Task: estimate the ML-r2SCAN+rVV10 result for amorphous Co51Al36Ti13 oxide (remark: a learned potential made the glass).
Answer: Young's modulus 128 GPa

Task: estimate the ML-r2SCAN+rVV10 result for amorphous As26Ge17Se57 (remark: a learned potential made the glass).
Answer: Young's modulus 16.2 GPa

Q: What does ML-r2SCAN+rVV10 give for a-In-Te-Ge (34 at.% Te and 26 at.% Ge, balance In) (remark: a learned potential made the glass)?
A: The Young's modulus is 37.2 GPa.

Task: estimate the ML-r2SCAN+rVV10 result for a-Ge-Te (44 at.% Te, balance Ge) (remark: a learned potential made the glass).
Answer: Young's modulus 34.5 GPa

Task: estimate the ML-r2SCAN+rVV10 result for amorphous germanium zinc tin oxide (Ge0.56Zn0.38Sn0.06O1.62) (remark: a learned potential made the glass).
Answer: Young's modulus 76 GPa

Task: estimate the ML-r2SCAN+rVV10 result for amorphous bismuth silicon hafnium zirconium oxide (Bi0.41Si0.29Hf0.23Zr0.07O1.795) (remark: a learned potential made the glass).
Answer: Young's modulus 72 GPa

Task: estimate the ML-r2SCAN+rVV10 result for amorphous Fe56Ti36Si8 oxynitride with 19% N (remark: a learned potential made the glass).
Answer: Young's modulus 116 GPa

Task: estimate the ML-r2SCAN+rVV10 result for amorphous Zn34Sn27W24Sr15 oxide (remark: a learned potential made the glass).
Answer: Young's modulus 77 GPa

Task: estimate the ML-r2SCAN+rVV10 result for amorphous indium silicon tungsten oxide (In0.42Si0.34W0.24O2.03) (remark: a learned potential made the glass).
Answer: Young's modulus 66 GPa

Task: estimate the ML-r2SCAN+rVV10 result for amorphous As23Ti23Se54 (remark: a learned potential made the glass).
Answer: Young's modulus 29.4 GPa

Task: estimate the ML-r2SCAN+rVV10 result for a-Zr-La-Hf-O (cation ratio Zr:La:Hf = 79:16:5) (remark: a learned potential made the glass).
Answer: Young's modulus 127 GPa

Q: What does ML-r2SCAN meta-GGA give for Fe-B-W amorphous alloy (26 at.% B and 24 at.% W, balance Fe) (remark: a learned potential made the glass; the modulus is about 15% above a fully relaxed glass's)?
A: The Young's modulus is 209 GPa.

Q: What does ML-r2SCAN+rVV10 give for amorphous indium tellurium tin oxide (In0.6Te0.32Sn0.08O1.7) (remark: a learned potential made the glass)?
A: The Young's modulus is 82 GPa.

Task: estimate the ML-r2SCAN+rVV10 result for amorphous calcium barium hafnium oxide (Ca0.39Ba0.39Hf0.22O1.22) (remark: a learned potential made the glass).
Answer: Young's modulus 59 GPa

Q: What does ML-r2SCAN meta-GGA give for amorphous Zr62Au38 (remark: a learned potential made the glass; the modulus is about 15% above a fully relaxed glass's)?
A: The Young's modulus is 78 GPa.

Task: estimate the ML-r2SCAN+rVV10 result for a-Si-Te (48 at.% Te, balance Si) (remark: a learned potential made the glass).
Answer: Young's modulus 30.3 GPa

Task: estimate the ML-r2SCAN+rVV10 result for amorphous silicon gallium oxide (Si0.59Ga0.41O1.795) (remark: a learned potential made the glass).
Answer: Young's modulus 65 GPa

Task: estimate the ML-r2SCAN+rVV10 result for amorphous La46W27Si27 oxide (remark: a learned potential made the glass).
Answer: Young's modulus 60 GPa

Q: What does ML-r2SCAN+rVV10 give for a-Se-Si-Sb-As (32 at.% Si, 15 at.% Sb and 13 at.% As, balance Se) (remark: a learned potential made the glass)?
A: The Young's modulus is 25.4 GPa.

Task: estimate the ML-r2SCAN+rVV10 result for amorphous Zr41Cu37Y22 oxide (remark: a learned potential made the glass).
Answer: Young's modulus 114 GPa

Task: estimate the ML-r2SCAN+rVV10 result for a-As-Te-Se (33 at.% Te and 18 at.% Se, balance As) (remark: a learned potential made the glass).
Answer: Young's modulus 18.7 GPa

Q: What does ML-r2SCAN+rVV10 give for amorphous tantalum titanium germanium silicon oxide (Ta0.35Ti0.33Ge0.25Si0.07O2.175) (remark: a learned potential made the glass)?
A: The Young's modulus is 82 GPa.

Q: What does ML-r2SCAN+rVV10 give for amorphous Ge16Te36S48 (remark: a learned potential made the glass)?
A: The Young's modulus is 16.8 GPa.

Q: What does ML-r2SCAN meta-GGA give for amorphous Co57Zr18Al13Si12 (remark: a learned potential made the glass; the modulus is about 15% above a fully relaxed glass's)?
A: The Young's modulus is 146 GPa.

Task: estimate the ML-r2SCAN+rVV10 result for a-Ta-Sr-O (cation ratio Ta:Sr = 93:7) (remark: a learned potential made the glass).
Answer: Young's modulus 88 GPa

Q: What does ML-r2SCAN+rVV10 give for a-(Si0.41Zr0.4Ti0.19)O2 (remark: a learned potential made the glass)?
A: The Young's modulus is 92 GPa.

Q: What does ML-r2SCAN meta-GGA give for Co-Fe-B amorphous alloy (27 at.% Fe and 21 at.% B, balance Co) (remark: a learned potential made the glass; the modulus is about 15% above a fully relaxed glass's)?
A: The Young's modulus is 181 GPa.

Q: What does ML-r2SCAN+rVV10 give for amorphous Hf56Se44 oxide (remark: a learned potential made the glass)?
A: The Young's modulus is 75 GPa.

Task: estimate the ML-r2SCAN+rVV10 result for amorphous boron tantalum silicon oxide (B0.51Ta0.25Si0.24O1.87) (remark: a learned potential made the glass).
Answer: Young's modulus 51.0 GPa

Task: estimate the ML-r2SCAN+rVV10 result for amorphous Se93Al7 oxide (remark: a learned potential made the glass).
Answer: Young's modulus 37.3 GPa

Q: What does ML-r2SCAN+rVV10 give for a-Si31.3Al7.3O36.8N24.5 (remark: a learned potential made the glass)?
A: The Young's modulus is 150 GPa.

Task: estimate the ML-r2SCAN+rVV10 result for a-ITO (Sn:In = 87:13) (remark: a learned potential made the glass).
Answer: Young's modulus 127 GPa